amorphous hafnium yttrium aluminum oxide (Hf0.64Y0.2Al0.16O1.82) by ML-r2SCAN+rVV10 (remark: a learned potential made the glass) => E-modulus 143 GPa
amorphous Ge24S40Se36 by ML-r2SCAN+rVV10 (remark: a learned potential made the glass) => E-modulus 12.3 GPa